A fitted model's guesses for known or invented materials (not calculations):

| formula | symmetry | case | functional | remark | result |
|---|---|---|---|---|---|
| Ba8Zn6InGa3 | Cmmm | (010) surface | ML-r²SCAN | - | E$_{surf}$ 0.40 J m-2 |
| LaScO3/Y0.5Bi0.5ScO3 on LaSc0.25In0.75O3(001) | - | - | an ML model of a dielectric-dependent hybrid+SOC | this method failed a lab check | hole barrier from LaScO$_{3}$ into Y$_{0.5}$Bi$_{0.5}$ScO$_{3}$ -0.74 eV |